Learned estimates of DFT results for known or invented materials (not first-principles results).

ML-r2SCAN gives Te61Sb22As10Ge7 glass (remark: a learned potential made the glass) a static dielectric constant of 38. ML-r2SCAN predicts that amorphous Al69B17Si14 oxide (remark: a learned potential made the glass) has a static dielectric constant of 6.9. ML-r2SCAN gives ZrO2-PbO glass (50 mol% PbO, balance ZrO2) (remark: a learned potential made the glass) a static dielectric constant of 22. ML-r2SCAN gives amorphous P51Te49 (remark: a learned potential made the glass) a static dielectric constant of 22. ML-r2SCAN predicts that Zr0.84Ti0.12Si0.04O2 glass (remark: a learned potential made the glass) has a static dielectric constant of 23. ML-r2SCAN predicts that B2O3/SiO2-doped TiO2 glass (5.8 mol% B2O3 and 2.1 mol% SiO2) (remark: a learned potential made the glass) has a static dielectric constant of 27. ML-r2SCAN gives Si0.72Al0.28O0.67N0.79 glass (remark: a learned potential made the glass) a static dielectric constant of 8. ML-r2SCAN gives Zr0.67Si0.33O1.56N0.3 glass (remark: a learned potential made the glass) a static dielectric constant of 17. ML-r2SCAN predicts that Hf0.72Te0.28O2 glass (remark: a learned potential made the glass) has a static dielectric constant of 18. ML-r2SCAN predicts that TiO2-HfO2-P2O5 glass (44.8 mol% HfO2 and 9.3 mol% P2O5, balance TiO2) (remark: a learned potential made the glass) has a static dielectric constant of 17. ML-r2SCAN predicts that Sn0.44Al0.35Ge0.21O0.73N0.73 glass (remark: a learned potential made the glass) has a static dielectric constant of 15. ML-r2SCAN predicts that amorphous Al39Hf23Si19Ta19 oxide (remark: a learned potential made the glass) has a static dielectric constant of 11. ML-r2SCAN gives HfO2-Ta2O5-MgO-SiO2 glass (14.4 mol% MgO, 12.2 mol% SiO2 and 10.5 mol% Ta2O5, balance HfO2) (remark: a learned potential made the glass) a static dielectric constant of 16. ML-r2SCAN predicts that Te0.69B0.19Zn0.12O0.6N0.79 glass (remark: a learned potential made the glass) has a static dielectric constant of 18. ML-r2SCAN predicts that Al0.54Ga0.46O1.5 glass (remark: a learned potential made the glass) has a static dielectric constant of 10. ML-r2SCAN predicts that Si0.5Sr0.33Bi0.17O0.66N0.61 glass (remark: a learned potential made the glass) has a static dielectric constant of 13. ML-r2SCAN gives amorphous As40P38Sc16B6 oxide (remark: a learned potential made the glass) a static dielectric constant of 7.2. ML-r2SCAN gives amorphous As43S55Se2 (remark: a learned potential made the glass) a static dielectric constant of 9. ML-r2SCAN predicts that amorphous Mn83Ti10W7 oxide (remark: a learned potential made the glass) has a static dielectric constant of 14. ML-r2SCAN gives Se70S17Ge13 glass (remark: a learned potential made the glass) a static dielectric constant of 7.1. ML-r2SCAN gives amorphous Zr74Ti21Hf5 oxide (remark: a learned potential made the glass) a static dielectric constant of 25. ML-r2SCAN gives HfO2-MgO-Ga2O3 glass (20.5 mol% MgO and 8.1 mol% Ga2O3, balance HfO2) (remark: a learned potential made the glass) a static dielectric constant of 17. ML-r2SCAN gives amorphous Zr84Hf16 oxide (remark: a learned potential made the glass) a static dielectric constant of 24. ML-r2SCAN predicts that Se55Ge30Sb15 glass (remark: a learned potential made the glass) has a static dielectric constant of 19.